Surrogate-model predictions

At the surrogate HSE06 level, Ni in interstitial configuration carrying total charge +2 in 3C-SiC shows a diffusion barrier of 2.86 eV.
According to ML-r2SCAN, Zr on the N site paired with a N vacancy in rock-salt TiN has a migration barrier of 3.63 eV.
According to ML-r2SCAN, In migration by the interstitial mechanism in CdTe [F-43m] (zinc-blende, charge +1) has a hopping barrier for long-range diffusion of 0.83 eV.
At the ML-estimated HSE06 level, B in interstitial configuration, q = -1 in wurtzite GaN shows a migration barrier of 1.69 eV.
According to ML-predicted r2SCAN, interstitially diffusing Cr in charge state +1 in BAs [F-43m] (zinc-blende) has a migration enthalpy of 1.95 eV.
At the estimated r2SCAN level, Ag on the Zr site paired with a Zr vacancy in ZrN [Fm-3m] (rock-salt) shows an energy barrier for diffusion (excluding formation) of 3.25 eV.
At the ML-predicted r2SCAN level, the +2 state of mobile interstitial Mn in orthorhombic Si2N2O shows a migration energy of 0.42 eV.
According to ML-estimated HSE06, As(i) carrying total charge +5 in ZrSiO4 (zircon-type) has a long-range migration barrier of 1.46 eV.